Estimates, from a fitted model

Columns: ML-estimated fundamental band gap [eV]; ML-estimated highest optical phonon frequency [cm⁻¹]; ML-estimated Debye temperature [kelvin]; ML-estimated volume per atom [Å³ per atom]; ML-estimated Young's modulus [GPa]
Ga0.9Li0.1TaO4 = 4.6 882 490 10.8 229
K2Sc2Ti3O10 = 3.5 862 550 12.6 168
RuIn0.5Ge0.5 (P213) = 0.13 262 360 15.1 223
NaRb2ScI6 = 2.8 208 120 42 17.3
Li1.2Ag0.8S (Fm-3m) = 2.5 368 300 17.3 56
CsVSe2O7 = 2.7 970 260 16.5 42.9
ZnSi2 = 0.9 412 450 18.1 119
Ca3InS4F = 3.2 413 330 21 75
V2CoS5 = 0.42 422 360 16.4 91
Bi1.5Sc0.5Se3 = 0.48 216 190 27 52
Cs2Ce(PO4)2 (P21/c) = 2.6 1115 280 17.9 56
Cd0.99Ca0.01S (P63mc) = 2.5 296 210 25 45.4
Zn4.6GaGe0.4O7 = 3.3 677 440 11.7 133
Cs0.56K0.24Fe1.6Se2 = 0.69 312 170 27 27.8
Cs2AgFeCl6 = 1.9 305 180 27 28.4
Ca4InAgSnSe7 = 1.8 234 230 25 59
SmS2 = 2.0 368 310 21 107
La0.99Ce0.01I3 (Cmcm) = 3.3 143 140 39 30.4
HgGa2Sn0.12Te3.88 = 1.2 221 170 31 44.3
Ti0.96V0.04O2 (P42/mnm) = 2.9 821 760 10.4 286
Na0.98K0.02AlS2 = 4.3 487 310 22 38.8
Au0.3Ag2.7CoC6N6 = 3.9 2190 200 17.4 25.2
Ba2GaPO6 = 5.3 1020 390 14.5 123
La0.45Y0.55H3 = 2.3 1576 440 10.3 115
Zn2MoAs4O14 = 3.4 989 370 13.1 81
KNb3(SO6)2 = 3.4 1116 360 14.5 79
Li2MgCuSnSe5 = 1.5 363 240 24 43.6
Ba3Dy2As4Se16 = 1.6 298 180 28 37.3
Li2SnTe3O12 = 3.5 824 460 11.3 153
InNaS0.2Se1.8 = 2.5 245 220 24 51
CsAl2Ag3Te5 = 1.9 332 140 32 28.7
AgSr2InS4 (I-42m) = 2.2 324 250 24 61